- V$_{3}$Ir/AlN(000$\bar{1}$) contact: ML-r2SCAN meta-GGA γ$_{int}$ 2.82 J/m^2
- Hf$_{3}$Si$_{2}$/BeTe(001) contact: ML-r2SCAN meta-GGA γ$_{int}$ 0.92 J/m^2
- Zr$_{2}$Pd/SiGe(110) contact: ML-r2SCAN meta-GGA γ$_{int}$ -0.37 J/m^2
- Ir$_{2}$Si/β-Ga$_{2}$O$_{3}$(100) contact: ML-r2SCAN meta-GGA γ$_{int}$ 1.25 J/m^2
- CoAl/ZnSe(110) contact: ML-r2SCAN meta-GGA γ$_{int}$ 1.32 J/m^2
- ZrNi3 on GaAs(110): ML-r2SCAN meta-GGA γ$_{int}$ 0.80 J/m^2
- CrPt$_{3}$/BAs(110) contact: ML-r2SCAN meta-GGA γ$_{int}$ 0.96 J/m^2
- Ti2Pd on GaP(001): ML-r2SCAN meta-GGA γ$_{int}$ -0.20 J/m^2
- RhPb$_{2}$/In$_{2}$AsP(110) contact: ML-r2SCAN meta-GGA γ$_{int}$ 0.50 J/m^2
- RhSb/Cd$_{2}$SeTe(001) contact: ML-r2SCAN meta-GGA γ$_{int}$ 0.81 J/m^2
- Rh3Se8 on GaAs(001): ML-r2SCAN meta-GGA γ$_{int}$ 0.56 J/m^2
- HfMo$_{2}$/F-terminated diamond(111) contact: ML-r2SCAN meta-GGA γ$_{int}$ -3.43 J/m^2
- HfW$_{2}$/H-terminated diamond(110) contact: ML-r2SCAN meta-GGA γ$_{int}$ 1.99 J/m^2
- AuSn/Cd$_{2}$SeTe(001) contact: ML-r2SCAN meta-GGA γ$_{int}$ 0.52 J/m^2
- W/Ge(110) contact: ML-r2SCAN meta-GGA γ$_{int}$ 1.83 J/m^2
- LaGa2 on InAlAs2(110): ML-r2SCAN meta-GGA γ$_{int}$ 0.03 J/m^2